Estimates for ideal, clean interfaces

With estimated r2SCAN+rVV10, we obtain for hexagonal Nb3Se4 (10-10) deposited on tetragonal NbP (001) an ideal work of separation of 2.69 J/m².